Hg₃Bi₂S₁.₉₂O₀.₀₈Cl₈ | ML-estimated energy gap | 3.7 eV
BrMoO₄Rb₃ | ML-estimated energy gap | 4.0 eV
Sb₂Se₂.₂S₀.₈ | ML-estimated energy gap | 1.5 eV
CaH₃K | ML-estimated energy gap | 5.4 eV
Ho₃S₆Y | ML-estimated energy gap | 2.2 eV
CrTa₀.₇Nb₀.₃O₄ | ML-estimated energy gap | 2.8 eV
Ba₀.₉Hg₀.₁Se | ML-estimated energy gap | 3.4 eV
CeIn₃Se₆ | ML-estimated energy gap | 1.2 eV
TeH₁₂C₄Ni₂I₄ | ML-estimated energy gap | 1.2 eV
CsBr₀.₁Cl₀.₉ | ML-estimated energy gap | 7.4 eV
Ba₃Si₀.₉Ge₀.₁O | ML-estimated energy gap | 0.10 eV
CaF₇Nb | ML-estimated energy gap | 6.4 eV